ML estimates for materials that may not exist

Calculations on amorphous Mg₂₉Si₂₄Te₄₇ (at.%) with ML-r²SCAN with HSE06's shift (remark: a learned potential made the glass; this method failed a lab check) yield a predicted optical gap E_opt from Tauc extrapolation of 1.8 eV.

With ML-r²SCAN with HSE06's shift, we obtain for amorphous Si88Mo7B5 oxide (remark: a learned potential made the glass; this method failed a lab check) a predicted optical gap E_opt from Tauc extrapolation of 5.3 eV.

Calculations on amorphous Nb85Ni15 oxide with ML-r²SCAN with HSE06's shift (remark: a learned potential made the glass; this method failed a lab check) yield a predicted optical gap E_opt from Tauc extrapolation of 4.1 eV.

Calculations on amorphous Nb₂O₅–Ta₂O₅–HfO₂ (48.2 mol% Nb₂O₅, 30.4 mol% Ta₂O₅, 21.4 mol% HfO₂) with ML-r²SCAN with HSE06's shift (remark: a learned potential made the glass; this method failed a lab check) yield a predicted optical gap E_opt from Tauc extrapolation of 4.3 eV.

Calculations on amorphous La₂O₃–Bi₂O₃–GeO₂ (36.1 mol% La₂O₃, 31.9 mol% Bi₂O₃, 31.9 mol% GeO₂) with ML-r²SCAN with HSE06's shift (remark: a learned potential made the glass; this method failed a lab check) yield a predicted optical gap E_opt from Tauc extrapolation of 3.6 eV.

With ML-r²SCAN with HSE06's shift, we obtain for amorphous Si73Ca27 oxynitride with 19% N (remark: a learned potential made the glass; this method failed a lab check) a predicted optical gap E_opt from Tauc extrapolation of 5.7 eV.

With ML-r²SCAN with HSE06's shift, we obtain for amorphous Mo47Y21P16Al16 oxynitride with 78% N (remark: a learned potential made the glass; this method failed a lab check) a predicted optical gap E_opt from Tauc extrapolation of 2.9 eV.

Calculations on amorphous La₂O₃–SiO₂–HfO₂–Al₂O₃ (43.1 mol% La₂O₃, 35 mol% SiO₂, 19 mol% HfO₂, 2.9 mol% Al₂O₃) with ML-r²SCAN with HSE06's shift (remark: a learned potential made the glass; this method failed a lab check) yield a predicted optical gap E_opt from Tauc extrapolation of 5.7 eV.

With ML-r²SCAN with HSE06's shift, we obtain for amorphous TiO₂–Ta₂O₅ (82.4 mol% TiO₂, 17.6 mol% Ta₂O₅) (remark: a learned potential made the glass; this method failed a lab check) a predicted optical gap E_opt from Tauc extrapolation of 4.1 eV.

With ML-r²SCAN with HSE06's shift, we obtain for amorphous Ge₆C₂₇Se₅₂S₁₅ (at.%) (remark: a learned potential made the glass; this method failed a lab check) a predicted optical gap E_opt from Tauc extrapolation of 2.0 eV.

Calculations on amorphous Ge25In27Se48 with ML-r²SCAN with HSE06's shift (remark: a learned potential made the glass; this method failed a lab check) yield a predicted optical gap E_opt from Tauc extrapolation of 0.6 eV.

Calculations on amorphous Zn51B38Ti11 oxide with ML-r²SCAN with HSE06's shift (remark: a learned potential made the glass; this method failed a lab check) yield a predicted optical gap E_opt from Tauc extrapolation of 4.2 eV.